Estimates for ideal, clean interfaces

[ML-estimated r2SCAN+rVV10] YSi(001) (Cmcm)/SrCN2(01-12) (R-3m) stack (remark: this method failed a lab check: work of separation): work of separation = 1.1 J/m²
[ML-estimated r2SCAN+rVV10] YRh2(110) (Fd-3m)/MgSiN2(010) (Pna2_1) stack (remark: this method failed a lab check: work of separation): work of separation = 2.07 J/m²
[ML-estimated r2SCAN+rVV10] R-3m LiPb(10-11) on Pm-3m TiIr3(110): work of separation = 3.09 J/m²
[ML-estimated r2SCAN+rVV10] Ca(111)/OsO2(101) stack (remark: this method has passed no lab check, and failed one on pairs that react): work of separation = 3.07 J/m²
[ML-estimated r2SCAN+rVV10] P63/mcm Hf5Ge3(10-10) on I-42d CuInS2(110) (remark: this method failed a lab check: work of separation): work of separation = 2.73 J/m²
[ML-estimated r2SCAN+rVV10] SrAg5(0001) (P6/mmm)/Ti5Te4(100) (I4/m) stack: work of separation = 0.82 J/m²
[ML-estimated r2SCAN+rVV10] AlInAs2(112) (P-4m2) [zincblende (110)]/KSmS2(10-14) (R-3m) stack: work of separation = 0.59 J/m²
[ML-estimated r2SCAN+rVV10] TaIr3(111) (Pm-3m)/Au(100) (Fm-3m) stack: work of separation = 3.36 J/m²